Surrogate-model predictions

## TiSi2 (001) (Fddd) deposited on SrCaGe (001)
ML-estimated r²SCAN+rVV10 results
remark: this method failed a lab check: work of separation
work of separation: 1.43 J/m²

## R-3m B(11-20) on P42/nmc ZrO2(100)
ML-estimated r²SCAN+rVV10 results
work of separation: 2.53 J/m²

## PdCoO2 (01-15) deposited on Zr3GeO8 (001)
ML-estimated r²SCAN+rVV10 results
remark: this method failed a lab check: work of separation
work of separation: 1.67 J/m²

## Ru (10-10) deposited on ErSb (100)
ML-estimated r²SCAN+rVV10 results
work of separation: 3.08 J/m²

## Pt (111) deposited on Ho (10-11)
ML-estimated r²SCAN+rVV10 results
work of separation: 5 J/m²

## P4/mmm TiAl(110) on Fm-3m Pd(100)
ML-estimated r²SCAN+rVV10 results
work of separation: 5.59 J/m²

## AgCoO2 (0001) deposited on RbLuO2 (0001)
ML-estimated r²SCAN+rVV10 results
work of separation: 0.67 J/m²

## Im-3m W(110) on Fm-3m NaBr(110)
ML-estimated r²SCAN+rVV10 results
remark: this method failed a lab check: work of separation
work of separation: 0.57 J/m²

## HoTl (100) deposited on Ti5Se4 (110)
ML-estimated r²SCAN+rVV10 results
work of separation: 1.82 J/m²

## I4/mmm MoSi2(101) on P4/mmm TiAl(110)
ML-estimated r²SCAN+rVV10 results
work of separation: 3.51 J/m²

## Hf (10-11) deposited on V3Sb (100)
ML-estimated r²SCAN+rVV10 results
work of separation: 3.77 J/m²

## Ti3AlC2 (0001) deposited on Ga4GeO8 (001)
ML-estimated r²SCAN+rVV10 results
remark: this method failed a lab check: work of separation
work of separation: 4.23 J/m²